| compound | theory | remark | result |
|---|---|---|---|
| LaIn₀.₇₅Al₀.₂₅O₃/KNb₀.₅Ta₀.₅O₃ interface, coherently strained to (001)-oriented Ba₀.₅Pb₀.₅TiO₃ | an ML model of a dielectric-dependent hybrid with spin–orbit coupling | this method failed a lab check | band offset CBM(KTa₀.₅Nb₀.₅O₃) − CBM(LaAl₀.₂₅In₀.₇₅O₃) -2.33 eV |
| La0.5Bi0.5InO3/SrSn0.75Ti0.25O3 on LaIn0.5Lu0.5O3(001) | an ML model of a dielectric-dependent hybrid with spin–orbit coupling | this method failed a lab check | band offset CBM(SrSn₀.₇₅Ti₀.₂₅O₃) − CBM(La₀.₅Bi₀.₅InO₃) -0.17 eV |
| BaTi₀.₅Hf₀.₅O₃/BaSnO₃ interface, coherently strained to (001)-oriented KNbO₃ | an ML model of a dielectric-dependent hybrid with spin–orbit coupling | this method failed a lab check | band offset CBM(BaSnO₃) − CBM(BaHf₀.₅Ti₀.₅O₃) -1.17 eV |
| PbTiO3/LaScO3 on LaScO3(001) | an ML model of a dielectric-dependent hybrid with spin–orbit coupling | this method failed a lab check | band offset CBM(LaScO₃) − CBM(PbTiO₃) 2.78 eV |